ML estimates for possibly hypothetical materials.

With ML-r2SCAN meta-GGA, we obtain for monoclinic ScNi₃Cu₉ in C2/m a Q_LSP (−ε′/ε″) at 633 nm of 0.36.
Calculations on rhombohedral Mn₂SiO₄ in R3̄ with ML-r2SCAN+U yield a d ln M/d ln V of 0.09.